Estimates, from a fitted model

For each compound: ML-estimated Debye temperature [kelvins]; ML-estimated atomic volume [Å³]; ML-estimated highest zone-centre phonon frequency [cm⁻¹]
TaTe1.97Se0.03 164 26.3 229
Ba2CuTe0.77W0.23O6 352 13.70 771
Ti0.54Ta0.198Y0.022V0.24C 749 10.33 742
CeP3 320 20.4 412
Bi2FeTe 132 27.3 171
Eu4SiOs [P4/mcc] 162 30.3 235
Mo2Ce2Na4O11 361 14.01 862
CdNbMn [Im-3m] 306 16.97 265
LaCu0.873Ni0.097Sb2 235 24.7 172
ScIrIn 251 18.76 255
Nb0.6Pb0.4 230 20.2 231
V2K8Ni3Te2O10 262 20.2 826
tellurium dibromide (TeBr2) 125 33.8 221
Cr3ZrK3Se8 227 24.3 295
Pd2GdB2 287 13.90 622
Cu0.2Ag0.8AlTe2 193 29.1 323
YbC2V3 454 12.57 637
HgMoN2 322 12.66 828
V15Ir2O15 536 10.20 580
V3In 336 15.45 272
Te0.6Se0.4O2 236 14.94 826
Sr2CaOsO6 397 13.64 768
LaSSn 245 26.9 261
Ga0.69In0.31Se [P-6m2] 195 25.7 302
Pt8ZnLa6Li2 189 20.8 279
ScNbSe5 221 23.1 327
Nb0.91Hf0.09 246 18.44 216
YGePt2 261 18.10 229
AlRh2Hf 327 15.22 277
Nb0.84Mo0.16 288 17.59 232
Na2Al 255 29.3 273
Cd0.3TePb0.7 158 32.4 85.2